Machine-learning estimates for real and hypothetical materials (not simulated directly):

Ta2O5–TiO2 glass (68.1 mol% Ta2O5, 31.9 mol% TiO2) by ML-r2SCAN+rVV10 (remark: a learned potential made the glass) → per-atom formation energy -3.08 eV atom⁻¹
Ti(10-10)/single-layer PtSe2 junction by ML-r2SCAN+rVV10 → work per unit area to rigidly separate the interface 5.46 J m⁻²
Zr2AgN (001) (space group Cmcm, no. 63) by ML-RPBE → E_ads(N) from RPBE -1.80 eV
InTa3O9 (space group Cc) by ML-r²SCAN → modulus of elasticity in shear 72 GPa
amorphous Al2O3/NiTa interface by ML-r²SCAN (remark: a learned potential made the glass) → unrelaxed Wad 2.37 J m⁻²
Sr2YF7 (space group P63/mmc, no. 194) by ML-r²SCAN → effective mass of electrons 0.69 m0
Sb(0001) on ReO3(110) (rhenium trioxide structure) by ML-r2SCAN+rVV10 (remark: this method failed a lab check) → ideal work of separation (W_sep) 0.37 J m⁻²
K3ZnFe2O9 (space group P-3m1) by ML-r2SCAN+U → ωp 1.96 eV
NaInSi2O6 (space group C2/c), (110) surface by ML-r²SCAN → E_surf 1.00 J m⁻²
Ni8Ge2Mo (space group C2/m, no. 12) by ML-r²SCAN → ωp 2.85 eV
HfTaMn (space group Imma), (110) surface by ML-r²SCAN → E_surf 2.46 J m⁻²
V6TePbO10 (space group Pc) by ML-HSE06 → estimated electronic band gap 1.55 eV
LaSc3Be4Te3SeO4 (space group Cm, no. 8), neutral tellurium vacancy defect, at the Te-rich extreme by ML-r²SCAN → formation energy E_f 3.62 eV
Ag2Sr4Pd (space group P2/m, no. 10) by ML-r²SCAN → ΔEf -0.30 eV atom⁻¹
amorphous N2Hf2O7 on GaN by ML-r2SCAN with hybrid band edges (remark: a learned potential made the glass; this method failed a lab check) → CBO (N2Hf2O7 relative to GaN) 1.56 eV
LaSm7HoGe4B7O32 (space group I-4, no. 82) by ML-r²SCAN → effective mass of electrons 1.20 m0